- Pd<sub>2</sub>Th<sub>5</sub>O<sub>12</sub> in Cmmm: ML-DFT-r2SCAN high-frequency dielectric constant ε<sub>∞</sub> (r2SCAN) 5.68
- Bi<sub>4</sub>V<sub>2</sub>O<sub>11</sub> in P-1: ML-DFT-HSE06 electronic contribution to the dielectric constant 5.25
- PrO<sub>2</sub> in Fm-3m: ML-r2SCAN and HSE06 electronic contribution to the dielectric constant 3.92
- Sr8La7YB8O32 in Pnma: ML-DFT-HSE06 electronic contribution to the dielectric constant 3.32
- YKW<sub>2</sub>O<sub>8</sub> in C2/m: ML-DFT-r2SCAN electronic contribution to the dielectric constant 3.76
- Ni<sub>12</sub>Co<sub>14</sub>O<sub>33</sub> in I-4: ML-DFT-r2SCAN electronic contribution to the dielectric constant 6.98
- YZrF<sub>7</sub> in P2<sub>1</sub>: ML-DFT-r2SCAN high-frequency dielectric constant ε<sub>∞</sub> (r2SCAN) 2.22
- TlBiAsPbS<sub>6</sub> in P-3m1: ML-DFT-HSE06 electronic contribution to the dielectric constant 10.1
- Mg<sub>4</sub>Bi<sub>2</sub>O<sub>9</sub> in P-3c1: ML-DFT-r2SCAN electronic contribution to the dielectric constant 4.30
- Cd<sub>2</sub>InMo<sub>3</sub>Se<sub>8</sub> in R-3m: ML-PBEsol+U, on the structure from r2SCAN electronic contribution to the dielectric constant 10.9
- BaSnSb<sub>2</sub>S<sub>6</sub> in P-1: ML-DFT-HSE06 electronic contribution to the dielectric constant 6.61
- PbGd<sub>2</sub>F<sub>8</sub> in P1: ML-DFT-r2SCAN high-frequency dielectric constant ε<sub>∞</sub> (r2SCAN) 2.82
- Ti<sub>2</sub>RuIr<sub>2</sub>GaP in Cc: ML-DFT-r2SCAN high-frequency dielectric constant ε<sub>∞</sub> (r2SCAN) 25.2
- Sr2RhVO6 in I4/m: ML-r2SCAN+U electronic contribution to the dielectric constant 9.8
- CsAuTiSe<sub>3</sub> in I-42d: ML-DFT-HSE06 electronic contribution to the dielectric constant 6.10
- ScTiRuO6 in P-31c, no. 163: ML-HSE06, on the structure from r2SCAN+U electronic contribution to the dielectric constant 6.30